| Crystal | Space group | Method | Modulus of rigidity (G) [GPa] |
|---|---|---|---|
| Cr2Rh9Pd | #43 | ML-r2SCAN | 124 |
| Ga2Al2Ge4NSe3 | P2/m | ML-r2SCAN+rVV10 | 26.3 |
| PbZn5S6 | #12 | ML-r2SCAN+rVV10 | 29.8 |
| Sm4Mg7Ge6 | #12 | ML-r2SCAN | 47.6 |
| LiZnTl | #194 | ML-r2SCAN | 17.6 |
| TiMn4Fe33Co2 | #225 | ML-r2SCAN | 72 |
| Li2SrZrS4 | #121 | ML-r2SCAN | 17.3 |
| Sc3Ni2 | #127 | ML-r2SCAN | 18.8 |